Estimates from a network trained on simulations for possibly hypothetical materials.

[ML-r2SCAN meta-GGA] La4Sr3Ca4 in C2/m: elastic stiffness constant C12 = 11 GPa
[ML-r²SCAN+U] Tl3Mn2Cl7 in I4/mmm: elastic stiffness constant C12 = 20 GPa
[ML-r2SCAN meta-GGA] Sr4Y2Si2AsS3 in Amm2: elastic stiffness constant C12 = 33 GPa
[ML-r2SCAN meta-GGA] NaYbHfO4 in C2: elastic stiffness constant C12 = 76 GPa